Estimates, from a fitted model

# ML-estimated lattice constant c [Å]
I4/mcm Pb1.74Al0.26Pd | 8.9
I41/a CaW0.31S0.69O4 | 12.0
P6/mmm B2Ni | 4.23
P3c1 Mn3O9Ta2Zn | 12.0
I4/mmm YHo4Al8 | 8.5
P63/mmc CeOs2 | 7.7
P3121 Ge0.91O2Si0.09 | 7.6
P-421m CsLiSb3H2O2 | 8.1
R-3m HoKO2 | 20.4
P-3m1 Be2Sb2Sr | 7.6
R-3 RuC2I2O2 | 9.9
P42mc Ag2MgS10 | 9.1
P4/mbm C2GdN2 | 6.9
P-62m Al3CoGe2Y3 | 3.93
P63/mmc BeCoTi | 5.9
P63/mmc GdIrPt2 | 7.7